## GaP(100) (F-43m)/V2MoO8(010) (Cmm2) interface
ML-r2SCAN+rVV10 with HSE06 band edges results
VBO (GaP − V2MoO8): 1.2 eV

## HfO2(101) (P42/nmc)/CuGaTe2(110) (I-42d) interface
ML-r2SCAN+rVV10 with HSE06 band edges results
VBO (HfO2 − CuGaTe2): -3.7 eV

## I4/mmm SrO2(001) on R-3m RbHoSe2(10-14)
ML-r2SCAN+rVV10 with HSE06 band edges results
remark: 4f levels left out
VBO (SrO2 − RbHoSe2): -1.6 eV

## Fm-3m RbBr(110) on P63/mmc WS2(0001)
ML-r2SCAN+rVV10 with HSE06 band edges results
VBO (RbBr − WS2): -1.2 eV

## CdAs2(100) (I4122)/InSe(0001) (R3m) interface
ML-r2SCAN+rVV10 with HSE06 band edges results
VBO (CdAs2 − InSe): 1.1 eV

## NaTmS2(0001) (R-3m)/RuP2(010) (Pnnm) interface
ML-r2SCAN+rVV10 with HSE06 band edges results
remark: 4f levels left out
VBO (NaTmS2 − RuP2): 0.9 eV

## Y2SiO5(10-1) (C2/c)/GaAs(111)B (F-43m) interface, fit 2
ML-r2SCAN+rVV10 with HSE06 band edges results
VBO (Y2SiO5 − GaAs): -3.7 eV

## YPO4(100) (I41/amd)/Ga2O3(01-12) (R-3c) interface
ML-r2SCAN+rVV10 with HSE06 band edges results
VBO (YPO4 − Ga2O3): -0.5 eV

## Sr3GeO(100) (Pnma)/MnF2(100) (P42/mnm) interface
ML-r2SCAN+rVV10 with HSE06 band edges results
VBO (Sr3GeO − MnF2): 3.6 eV

## AlPO4(10-10) (P3121)/BaTiF6(01-12) (R-3m) interface
ML-r2SCAN+rVV10 with HSE06 band edges results
VBO (AlPO4 − BaTiF6): 0.1 eV

## R-3c CaCO3(10-11) on I-42d CuInSe2(110)
ML-r2SCAN+rVV10 with HSE06 band edges results
VBO (CaCO3 − CuInSe2): -2.8 eV

## R-3m Ca2AsI(10-14) on Pnna BiNbO4(010)
ML-r2SCAN+rVV10 with HSE06 band edges results
VBO (Ca2AsI − BiNbO4): 2.7 eV